Estimated by a model fitted to DFT

α-quartz SiO2 [#154], complex formed by a B dopant on a Si site and a Li dopant on a Si site
functional: ML-HSE06 hybrid DFT
remark: shallow levels aren't counted
(+1/0) CTL above the VBM: 1.17 eV